ML estimates for known or invented materials (not first-principles results):

| formula | symmetry | theory | remark | predicted band gap [eV] |
|---|---|---|---|---|
| Ga23YLa8N32 | P1, #1 | ML-HSE06 | - | 2.92 |
| Ba21Mg3Sn4Ge8 | F-43m, #216 | ML-HSE06 | - | 0.44 |
| ordered DySe0.25S0.75 | P6_3/mmc, #194 | ML-HSE06 | 4f levels left out | 0.00 |
| Ca2SnRuF12 | P31m, #157 | ML-HSE06 | - | 2.71 |
| Cs2TaAtBr5 | Fmm2 | ML-HSE06 | - | 1.14 |
| Ba3Se4O11 | P-1, #2 | ML-HSE06 | - | 5.15 |
| C14H18Br2Ni2O14 | P-1, #2 | ML-HSE06 | - | 4.10 |
| Y2Sc3Cu2 | C2/m, #12 | ML-HSE06 | - | 0.00 |
| Mg3HgZn8Te12 | P1, #1 | ML-HSEsol | - | 2.13 |
| AuGaN2 | P-4m2, #115 | ML-HSE06 | - | 0.00 |
| Mg5HgO6 | C2/m | ML-HSE06 | - | 3.02 |
| Ho5V2Si2S12O3 | P1 | ML-HSE06 | 4f levels left out | 1.67 |